Neither calculated nor measured, every value below is a machine-learned model's estimate of what the named method would find. Some random noise has been added.

When Rh(001) deposited over an amount of O equivalent to 2/3 ML on corundum-type Ga2O3(11-20) (remark: not checked against measurements) is treated with estimated r2SCAN, the interfacial work of separation is 0.6 J/m2.
In estimated r2SCAN+rVV10, the interfacial work of separation associated with an overlayer of Rh(111) on α-cristobalite-type SiO2(111) with 3/4 ML of Mn at the buried interface (remark: this method failed a lab check: a work of adhesion's change between two substrates) is 1.4 J/m².
Estimated r2SCAN+rVV10 | an overlayer of Pt(111) on corundum-type Al2O3(11-20) with Cl at 8.4 atoms per nm² at the buried interface (remark: this method failed a lab check: a work of adhesion's change between two substrates) | relaxed separation work (lower of the values for leaving the impurity on the film or on the substrate) | about 0.5 J/m2
Based on estimated r2SCAN+rVV10, the work of adhesion (energy per area to part the interface into relaxed surfaces, leaving the impurity where the energy is lower) for Ag(111) deposited over 2.9 atoms/nm² of S on TaN-ended ε-Fe2N-type Ta2N(-12-11) (remark: this method has passed no lab check, and failed one on pairs that react) is estimated at 1.51 J/m2.
In the case of the Ru(0001)/baddeleyite-type ZrO2(-111) junction incorporating O at a dose of 6.8e14 cm^-2 (remark: not checked against measurements), the relaxed adhesion energy (work per area to split the interface, minimized over which surface keeps the impurity) from estimated r2SCAN is 0.8 J/m².
This section concerns the Pt(111)-on-Ta3N5(110) (pseudobrookite structure) interface carrying O at 10.7 atoms per nm² (remark: not checked against measurements), whose film-substrate work of separation (including relaxation, with the impurity remaining on the surface where it is more stable) in estimated r2SCAN is about 1.1 J/m².
The estimated r2SCAN value of the interfacial work of separation (both surfaces relaxed, impurity retained by the one that binds it more strongly) for ZrSi(210) (FeB structure) coated with Al(111), with S at an areal density of 5.5 nm^-2 at the boundary (remark: not checked against measurements) is 0.8 J/m².
The table lists the estimated r2SCAN work of adhesion (energy per area to part the interface into relaxed surfaces, leaving the impurity where the energy is lower) for the Ru(0001)/MoO2(010) (tugarinovite structure) boundary decorated with Cl at a dose of 7.4e14 cm^-2 (remark: not checked against measurements) as about 0.02 J/m2.
For Ti(0001) deposited over 1.3e15 atoms/cm² of P on bismite-type Bi2O3(-101) (remark: not checked against measurements), estimated r2SCAN gives the relaxed separation work as 0.6 J/m².
For an interface holding 1.3e15 atoms/cm² of N between Os(0001) and PdCoO2(01-12) (delafossite structure) (remark: this method has passed no lab check, and failed one on pairs that react), the estimated r2SCAN+rVV10 work of separation is 0.4 J/m².
Modelling RuAl(110) deposited over P at an areal density of 6.9 nm^-2 on β-YF3-type YF3(001) (remark: this method failed a lab check: a work of adhesion's change between two substrates) with estimated r2SCAN+rVV10, one finds that the work of adhesion (energy per area to part the interface into relaxed surfaces, leaving the impurity where the energy is lower) is 0.5 J/m².
At the estimated r2SCAN+rVV10 level, the film-substrate work of separation (including relaxation, with the impurity remaining on the surface where it is more stable) for a film of Nb(110) on N-ended Ta2N(-12-11) (ε-Fe2N structure) with F at 2.9 atoms per nm² at the interface (remark: this method has passed no lab check, and failed one on pairs that react) is about 3.0 J/m2.
At the estimated r2SCAN+rVV10 level, the work of adhesion (energy per area to part the interface into relaxed surfaces, leaving the impurity where the energy is lower) for the Zr(0001)-on-bixbyite-type Sc2O3(110) interface carrying 5.1e14 atoms/cm² of Cl (remark: this method failed a lab check: a work of adhesion's change between two substrates) is about 0.89 J/m2.
Going by estimated r2SCAN+rVV10, the relaxed work of separation (impurity left on the energetically preferred surface) for the interface between Bi(0001) and WO3(-101) (monoclinic tungsten trioxide structure) containing 6.2 atoms of Cl per square nanometre (remark: this method failed a lab check: a work of adhesion's change between two substrates) should be 0.3 J/m2.
According to estimated r2SCAN+rVV10, the relaxed adhesion energy (work per area to split the interface, minimized over which surface keeps the impurity) for an overlayer of W(110) on Ta-ended tungsten carbide-type TaN(10-12) with 1.1e15 atoms/cm² of Al at the buried interface (remark: this method has passed no lab check, and failed one on pairs that react) equals 3.78 J/m².
